Rough figures, taken from calculations and perturbed at random.

Note on oxygen at an interstitial site adjacent to a vacancy on the silicon sublattice (O$_\text{i}$–V$_\text{Si}$) in β-Si$_{3}$N$_{4}$ (remark: v_Si–O_i(0) can rearrange into a lower defect; v_Si–O_i can rearrange into a lower defect): metastable transition level below conduction band (+1/0) with approximate HSE is about 5.22 eV.
Note that the approximate r²SCAN with HSE06 band edges electron barrier for Ta$_{3}$Au in contact with H-terminated diamond(110) (remark: this method failed its lab check) is about 5.19 eV.
For the GaAs/Ge(110) interface containing Cu interstitials (incorporated dose: 1.46x10^14 at/cm2) (remark: another sort of site lies lower), the approximate HSE energy relative to the main interface site (in place of Ge, in the first atomic layer of Ge) is about -0.20 eV.
The approximate r²SCAN+rVV10 with HSE06 band edges electron barrier for a Sb(0001) contact to single-layer HfS$_{2}$ (remark: this method failed a lab check: a barrier's change between two contacts, against spectra) is about 0.42 eV.
We consider I$\bar{4}$2d CuBSe$_{2}$(101) covered by P6/mmm ScB$_{2}$(10$\bar{1}$1) (remark: this method failed a lab check: work of separation), for which the approximate r²SCAN+rVV10 work of separation is 1.45 J/m².
Method: approximate r²SCAN+rVV10; property: work of separation; structure: P2$_{1}$/m PbTi$_{3}$O$_{7}$(100) covered by F$\bar{4}$3m SiC(110); value: about 1.46 J/m².
Next is phosphorus-vacancy-assisted migration of phosphorus-site selenium in InP (q=0), where approximate r²SCAN puts the top of the highest hop in which the guest moves at 1.70 eV.
For a magnesium-on-zirconium substitution adjacent to a gallium-on-zirconium substitution (Mg$_\text{Zr}$–Ga$_\text{Zr}$) in monoclinic ZrO$_{2}$ (remark: the host may rearrange around Ga_Zr–Mg_Zr(0)), approximate HSE gives the binding energy (positive if they attract) (between neutral defects) as about 1.48 eV.
The approximate HSE data give the segregation energy (from the interior of In0.5Al0.5P) for the In$_{0.5}$Al$_{0.5}$P/In$_{0.5}$Ga$_{0.5}$P(001) heterojunction with an interfacial F interstitial (incorporated dose: 1.55x10^14 at/cm2) as about -0.07 eV.
